Surrogate-model predictions

{"compound": "Sc2O3", "space_group": "Ia-3, cubic", "system": "migration of the arsenic interstitial, bixbyite, singly negative", "method": "ML-estimated r²SCAN", "migration barrier [eV]": 1.21}
{"compound": "alpha-quartz SiO2", "system": "defect pair of carbon at the silicon position and strontium at the silicon position", "method": "ML-estimated HSE", "remark": "shallow levels aren't counted", "transition level above valence band (+2/+1) [eV]": 0.61}
{"compound": "Ge", "system": "migration of the oxygen interstitial, doubly negative", "method": "estimated r²SCAN", "migration barrier [eV]": 1.38}
{"compound": "hafnon (HfSiO4)", "system": "defect pair of aluminum at the hafnium position and molybdenum at the silicon position", "method": "estimated HSE", "remark": "shallow levels aren't counted", "transition level above valence band (-2/-3) [eV]": 6.87}
{"compound": "monoclinic HfO2", "space_group": "P21/c, monoclinic", "system": "defect pair of sodium at the hafnium position and fluorine at an interstitial site", "method": "estimated HSE", "remark": "shallow levels aren't counted", "transition level above valence band (-1/-2) [eV]": 1.26}
{"compound": "GaN", "system": "defect pair of boron at the gallium position and tungsten at the gallium position", "method": "surrogate HSE", "binding energy (positive if they attract) (B_Ga(0) + W_Ga(0) → B_Ga–W_Ga(0)) [eV]": 0.27}
{"compound": "GaAs", "system": "defect pair of oxygen at the arsenic position and oxygen at the arsenic position", "method": "ML-predicted HSE", "binding energy (positive if they attract) (O_As(-1) + O_As(+1) → O_As–O_As(0)) [eV]": 1.15}
{"compound": "beta-Ga2O3", "system": "defect pair of aluminum at the gallium position and copper at an interstitial site", "method": "estimated HSE", "binding energy (positive if they attract) (Al_Ga(0) + Cu_i(-1) → Al_Ga–Cu_i(-1)) [eV]": 0.12}